Neural-network predictions for known or invented materials (not simulated directly).

ML-r2SCAN+rVV10 with HSE06 band edges run on film of YNiSb(110) on rhombohedral InSe(0001) finished: band offset VBM(YNiSb) − VBM(InSe) = 0.88 eV